Machine-learning estimates, not calculations

formula; method; remark; result
film of V(110) on NdMg2(100); estimated r²SCAN+rVV10; -; interface separation energy 2.78 J/m^2
film of MoB2(10-14) on PtSn(10-10); estimated r²SCAN+rVV10; -; interface separation energy 1.81 J/m^2
film of Ti2N(210) on SrPd5(10-10); estimated r²SCAN+rVV10; -; interface separation energy 4.77 J/m^2
film of Ag(110) on MoB(001); estimated r²SCAN+rVV10; -; interface separation energy 2.25 J/m^2
film of BaAg5(11-21) on tetragonal MoO2(101); estimated r²SCAN+rVV10; -; interface separation energy 1.49 J/m^2
Ta2C(01−11)–Ti(0001) interface; estimated r²SCAN+rVV10; this method has passed no lab check, and failed one on pairs that react; work of interfacial separation per unit area 4.41 J/m^2
film of Ti2GaN(0001) on ZnGa2Se4(100); estimated r²SCAN+rVV10; this method failed a lab check: work of separation; interface separation energy 2.29 J/m^2
film of TiIr3(111) on CaGa4O7(100); estimated r²SCAN+rVV10; this method failed a lab check: work of separation; interface separation energy 2.43 J/m^2
film of TaB(010) on IrSb3(110); estimated r²SCAN+rVV10; this method failed a lab check: work of separation; interface separation energy 3.83 J/m^2
R-3m GaGeTe(0001) on I41/amd ThCl4(101); estimated r²SCAN+rVV10; -; interface separation energy 0.16 J/m^2
film of Co2MnAl(110) on ScPdSb(110); estimated r²SCAN+rVV10; this method failed a lab check: work of separation; interface separation energy 2.67 J/m^2
LaScO3(001)–Zn(0001) interface; estimated r²SCAN+rVV10; this method failed a lab check: a work of adhesion's change between two substrates; work of interfacial separation per unit area 0.87 J/m^2